Estimates for ideal, clean interfaces

Task: estimate the ML-r2SCAN+rVV10 result for Si-terminated Mo5Si3 (110) covered by In (101) (remark: this method has passed no lab check, and failed one on pairs that react).
Answer: work of separation 1.5 J/m²

Q: What does ML-r2SCAN+rVV10 give for Pnma PtSi(100) on Fm-3m Pt(110)?
A: The work of separation is 4.5 J/m².

Q: What does ML-r2SCAN+rVV10 give for an orthorhombic ZnSb (100)/orthorhombic Na2S5 (011) stack?
A: The work of separation is 0.2 J/m².

Task: estimate the ML-r2SCAN+rVV10 result for a cubic GaP (110)/cubic PbTiO3 (110) stack.
Answer: work of separation 1.5 J/m²

Q: What does ML-r2SCAN+rVV10 give for a cubic YPt3 (111)/cubic LaCd (111) stack?
A: The work of separation is 3.5 J/m².

Task: estimate the ML-r2SCAN+rVV10 result for a tetragonal Ta2B (101)/cubic Mg2Ge (110) stack (remark: this method failed a lab check: work of separation).
Answer: work of separation 2.6 J/m²

Task: estimate the ML-r2SCAN+rVV10 result for an orthorhombic GeS (001)/trigonal CaMg2As2 (0001) stack.
Answer: work of separation 0.4 J/m²

Task: estimate the ML-r2SCAN+rVV10 result for a trigonal CaI2 (0001)/rhombohedral SnSb2Te4 (0001) stack.
Answer: work of separation 0.2 J/m²

Q: What does ML-r2SCAN+rVV10 give for a D03 LaMg3 (110)/chalcopyrite AgInTe2 (110) stack (remark: this method failed a lab check: work of separation)?
A: The work of separation is 1.4 J/m².

Q: What does ML-r2SCAN+rVV10 give for OsB2 (210) covered by Ir (001) (remark: this method has passed no lab check, and failed one on pairs that react)?
A: The work of separation is 4.4 J/m².

Q: What does ML-r2SCAN+rVV10 give for Pm-3m MgPd(100) on P4/mmm TaRu(111)?
A: The work of separation is 3.9 J/m².

Q: What does ML-r2SCAN+rVV10 give for TiAl(101) on Na2O(111) (antifluorite structure) (remark: this method failed a lab check: a work of adhesion's change between two substrates)?
A: The work of separation is 0.5 J/m².

Q: What does ML-r2SCAN+rVV10 give for P3121 BaZnO2(01-12) on Ibam SiSe2(010)?
A: The work of separation is 0.5 J/m².

Task: estimate the ML-r2SCAN+rVV10 result for Fm-3m YP(100) on Pmc21 InGaN2(010) [wurtzite (10-10)] (remark: this method failed a lab check: work of separation).
Answer: work of separation 1.3 J/m²

Task: estimate the ML-r2SCAN+rVV10 result for a cubic YH2 (110)/monoclinic ZnSiO3 (100) stack (remark: this method failed a lab check: work of separation).
Answer: work of separation 2.6 J/m²

Task: estimate the ML-r2SCAN+rVV10 result for a monoclinic NbAs2 (20-1)/tetragonal Fe2B (101) stack.
Answer: work of separation 2.7 J/m²

Task: estimate the ML-r2SCAN+rVV10 result for F-43m NiMnSb(111) on P63/mcm Zr5Al3C(0001).
Answer: work of separation 3.3 J/m²

Task: estimate the ML-r2SCAN+rVV10 result for I-4 Ni3P(110) on R-3m KPrS2(10-14) (remark: this method failed a lab check: work of separation).
Answer: work of separation 1 J/m²

Q: What does ML-r2SCAN+rVV10 give for a tetragonal NbAs (103)/hexagonal LaSeF (10-10) stack (remark: this method failed a lab check: work of separation)?
A: The work of separation is 0.6 J/m².

Task: estimate the ML-r2SCAN+rVV10 result for Im-3m V(100) on P42/mnm MgSb2O6(100) (remark: this method failed a lab check: work of separation).
Answer: work of separation 4.2 J/m²

Task: estimate the ML-r2SCAN+rVV10 result for I4/mmm Gd2BiO2(101) on C2/c NdNbO4(010) (remark: this method failed a lab check: work of separation).
Answer: work of separation 1.3 J/m²

Q: What does ML-r2SCAN+rVV10 give for Pm-3m ScRh3(110) on I4/mmm Ba2ZrO4(001) (remark: this method failed a lab check: work of separation)?
A: The work of separation is 1.2 J/m².

Q: What does ML-r2SCAN+rVV10 give for a bcc Na (100)/orthorhombic Rb2S3 (100) stack (remark: this method failed a lab check: work of separation)?
A: The work of separation is 1.2 J/m².

Task: estimate the ML-r2SCAN+rVV10 result for a TiSi2 (010) (Cmcm)/ε-ZnO2H2 (001) stack (remark: this method failed a lab check: work of separation).
Answer: work of separation 1.9 J/m²

Task: estimate the ML-r2SCAN+rVV10 result for a rhombohedral NaHF2 (11-20)/rhombohedral RhF3 (01-12) stack.
Answer: work of separation 1.5 J/m²

Q: What does ML-r2SCAN+rVV10 give for a hexagonal Ru (0001)/cubic TmAu (110) stack?
A: The work of separation is 3.7 J/m².

Task: estimate the ML-r2SCAN+rVV10 result for a HfO2 (010) (Pbca)/orthorhombic AlGaN2 (100) [wurtzite (11-20)] stack.
Answer: work of separation 4.6 J/m²

Q: What does ML-r2SCAN+rVV10 give for a cubic YMg (111)/cubic TaC (100) stack?
A: The work of separation is 2.2 J/m².

Q: What does ML-r2SCAN+rVV10 give for Ca(111) on TaN-ended Ta2N(11−21) (ε-Fe2N structure) (remark: this method has passed no lab check, and failed one on pairs that react)?
A: The work of separation is 2 J/m².

Task: estimate the ML-r2SCAN+rVV10 result for a tetragonal Sn (110)/rock-salt PaAs (100) stack.
Answer: work of separation 1.4 J/m²

Task: estimate the ML-r2SCAN+rVV10 result for Fm-3m NiSi2(111) on P42/mnm CrO2(100).
Answer: work of separation 1.9 J/m²

Task: estimate the ML-r2SCAN+rVV10 result for an orthorhombic V2B3 (111)/cubic Co2MnGa (100) stack.
Answer: work of separation 4.6 J/m²